Al$_{0.1875}$Ga$_{0.8125}$As$_{0.75}$P$_{0.25}$/GaSb$_{0.0625}$As$_{0.9375}$ heterostructure, strained to GaAs (001) | ML-HSE06+SOC (remark: this method failed a lab check) | valence band offset ΔE$_v$ (positive if lower in GaAs$_{0.9375}$Sb$_{0.0625}$): -0.30 eV
Mg$_{0.125}$Zn$_{0.875}$S/In$_{0.0625}$Al$_{0.1875}$Ga$_{0.75}$As$_{0.875}$Sb$_{0.125}$ heterostructure, strained to GaAs$_{0.0625}$P$_{0.9375}$ (001) | ML-HSE06+SOC (remark: this method failed a lab check) | valence band offset ΔE$_v$ (positive if lower in In$_{0.0625}$Al$_{0.1875}$Ga$_{0.75}$As$_{0.875}$Sb$_{0.125}$): -2.03 eV